Estimated by a model fitted to DFT

Compound, Symmetry, Case, Functional, Remark, Result
monoclinic hafnium oxide, -, (As_{Hf}–Sn_{Hf}) defect complex, ML-HSE06, -, Eb (positive = bound) for As_{Hf} (q = -1) + Sn_{Hf} (q = -2) ⇌ (As_{Hf}-Sn_{Hf}) (q = -3) 0 eV
tetragonal zirconia, "P4₂/nmc, No. 137", "As hopping between interstitial positions, -1 charge state", ML-predicted r²SCAN, -, migration barrier 0.92 eV
diamond cubic Si, Fd-3m, Ag on Si's site next to As on Si's site, estimated HSE06, -, Eb (positive = bound) for Ag_{Si} (q = -2) + As_{Si} (q = +1) ⇌ (Ag_{Si}-As_{Si}) (q = -1) 1.35 eV
3C-silicon carbide, "F-43m, No. 216", (Bi_{Si}–S_{C}) defect complex, estimated HSE06, shallow levels aren't counted, double donor level (2+/1+) above Ev 1.83 eV